Estimated by a model fitted to DFT

ML-HSE06 gives an O–Be defect pair (O_i–Be_i) in 2H-tungsten disulfide a complex binding energy (energy cost of separating the pair) for neutral pair from neutral constituents of 1.77 eV.